In$_{0.1875}$Ga$_{0.8125}$Sb/In$_{0.625}$Al$_{0.375}$P heterojunction on AlAs(001) by ML-HSE06 + spin-orbit coupling (remark: this method failed a lab check) -> hole barrier from the first layer into the second 1.79 eV
In$_{0.75}$Ga$_{0.25}$As/Al$_{0.75}$Ga$_{0.25}$As$_{0.5}$Sb$_{0.5}$ heterojunction on InAs$_{0.75}$P$_{0.25}$(110) by ML-HSE06 + spin-orbit coupling (remark: this method failed a lab check) -> hole barrier from the first layer into the second -0.09 eV
In$_{0.375}$Ga$_{0.625}$As$_{0.875}$Sb$_{0.125}$/In$_{0.5625}$Al$_{0.1875}$Ga$_{0.25}$As heterojunction on GaAs(001) by ML-HSE06 + spin-orbit coupling (remark: this method failed a lab check) -> hole barrier from the first layer into the second 0.28 eV
GaAs$_{0.1875}$Sb$_{0.8125}$/In$_{0.375}$Al$_{0.625}$As heterojunction on InAs$_{0.125}$P$_{0.875}$(001) by ML-HSE06 + spin-orbit coupling (remark: this method failed a lab check) -> hole barrier from the first layer into the second 0.95 eV
In$_{0.3125}$Ga$_{0.6875}$As$_{0.125}$P$_{0.875}$/In$_{0.25}$Al$_{0.75}$As$_{0.5625}$Sb$_{0.4375}$ heterojunction on InP(001) by ML-HSE06 + spin-orbit coupling (remark: this method failed a lab check) -> hole barrier from the first layer into the second -0.25 eV
AlAs/Al0.125Ga0.875As on GaP(001) by ML-HSE06 + spin-orbit coupling (remark: this method failed a lab check) -> hole barrier from the first layer into the second -0.53 eV
Si$_{0.46875}$Ge$_{0.53125}$/Pd$_{0.5625}$P$_{0.3125}$Sn$_{0.125}$ heterojunction on Ge(110) by ML-HSE06 + spin-orbit coupling (remark: this method failed a lab check) -> hole barrier from the first layer into the second 0.34 eV
Si$_{0.84375}$Ge$_{0.0625}$Sn$_{0.09375}$/In$_{0.25}$Ga$_{0.75}$P heterojunction on Si$_{0.25}$Ge$_{0.75}$(001) by ML-HSE06 + spin-orbit coupling (remark: this method failed a lab check) -> hole barrier from the first layer into the second 0.40 eV
Al0.75Ga0.25As0.8125P0.1875/Hg0.0625Zn0.9375Se on InP(001) by ML-HSE06 + spin-orbit coupling (remark: this method failed a lab check) -> hole barrier from the first layer into the second 0.43 eV
Hg$_{0.3125}$Mg$_{0.6875}$Se/Al$_{0.75}$Ga$_{0.25}$As$_{0.4375}$Sb$_{0.5625}$ heterojunction on In$_{0.0625}$Ga$_{0.9375}$Sb(001) by ML-HSE06 + spin-orbit coupling (remark: this method failed a lab check) -> hole barrier from the first layer into the second -1.24 eV
In$_{0.125}$Al$_{0.1875}$Ga$_{0.6875}$As/GaAs$_{0.9375}$P$_{0.0625}$ heterojunction on AlAs$_{0.5}$P$_{0.5}$(001) by ML-HSE06 + spin-orbit coupling (remark: this method failed a lab check) -> hole barrier from the first layer into the second -0.01 eV
Si$_{0.25}$Ge$_{0.75}$/Al$_{0.4375}$Ga$_{0.5625}$As heterojunction on Ge(001) by ML-HSE06 + spin-orbit coupling (remark: this method failed a lab check) -> hole barrier from the first layer into the second 0.64 eV
In$_{0.25}$Al$_{0.75}$N/Al$_{0.75}$Ga$_{0.25}$N heterojunction on GaN(0001) by ML-HSE06 + spin-orbit coupling (remark: this method failed a lab check) -> hole barrier from the first layer into the second 0.24 eV
InAs/In0.375Al0.625As on GaAs(001) by ML-HSE06 + spin-orbit coupling (remark: this method failed a lab check) -> hole barrier from the first layer into the second 0.52 eV
Al0.6875Ga0.3125As0.75Sb0.25/In0.0625Al0.375Ga0.5625As0.1875P0.8125 on GaAs(110) by ML-HSE06 + spin-orbit coupling (remark: this method failed a lab check) -> hole barrier from the first layer into the second 0.59 eV
Zn$_{0.9375}$Cd$_{0.0625}$Te/GaSb heterojunction on Al$_{0.875}$Ga$_{0.125}$Sb(110) by ML-HSE06 + spin-orbit coupling (remark: this method failed a lab check) -> hole barrier from the first layer into the second -0.79 eV
In$_{0.3125}$Ga$_{0.6875}$P/In$_{0.125}$Al$_{0.875}$As heterojunction on In$_{0.5}$Al$_{0.5}$P(001) by ML-HSE06 + spin-orbit coupling (remark: this method failed a lab check) -> hole barrier from the first layer into the second 0.04 eV
In0.375Al0.625As0.625P0.375/Al0.8125Ga0.1875As0.6875Sb0.3125 on AlAs0.6875Sb0.3125(001) by ML-HSE06 + spin-orbit coupling (remark: this method failed a lab check) -> hole barrier from the first layer into the second -0.39 eV
Al$_{0.125}$Ga$_{0.875}$Sb/GaAs$_{0.0625}$Sb$_{0.9375}$ heterojunction on InAs(110) by ML-HSE06 + spin-orbit coupling (remark: this method failed a lab check) -> hole barrier from the first layer into the second -0.02 eV
In$_{0.75}$Ga$_{0.25}$As$_{0.875}$Sb$_{0.125}$/GaP heterojunction on GaAs(110) by ML-HSE06 + spin-orbit coupling (remark: this method failed a lab check) -> hole barrier from the first layer into the second 0.87 eV
In$_{0.625}$Al$_{0.375}$As$_{0.9375}$Sb$_{0.0625}$/Al$_{0.5625}$Ga$_{0.4375}$As$_{0.125}$Sb$_{0.875}$ heterojunction on InP(001) by ML-HSE06 + spin-orbit coupling (remark: this method failed a lab check) -> hole barrier from the first layer into the second -0.60 eV
In$_{0.25}$Ga$_{0.75}$As$_{0.75}$Sb$_{0.25}$/Hg$_{0.3125}$Cd$_{0.6875}$S heterojunction on InP(001) by ML-HSE06 + spin-orbit coupling (remark: this method failed a lab check) -> hole barrier from the first layer into the second 1.29 eV
Si$_{0.5}$Ge$_{0.5}$/In$_{0.4375}$Al$_{0.5625}$As heterojunction on In$_{0.6875}$Ga$_{0.3125}$P(001) by ML-HSE06 + spin-orbit coupling (remark: this method failed a lab check) -> hole barrier from the first layer into the second 0.49 eV
InAs$_{0.375}$P$_{0.625}$/InAs$_{0.0625}$P$_{0.625}$Sb$_{0.3125}$ heterojunction on InAs(001) by ML-HSE06 + spin-orbit coupling (remark: this method failed a lab check) -> hole barrier from the first layer into the second -0.29 eV